* triclinic InNSeS$_{3}$ in P1, triclinic, at 300 K: ML-r2SCAN+rVV10 upper cut-off frequency enclosing 90% of the integrated spectral thermal conductivity κ(ω) 78 cm^-1
* tetragonal intermetallic Al$_{6}$Zn$_{7}$Ga$_{4}$Rh$_{3}$ in I4$_{1}$/amd, tetragonal: ML-r2SCAN universal anisotropic index 0.187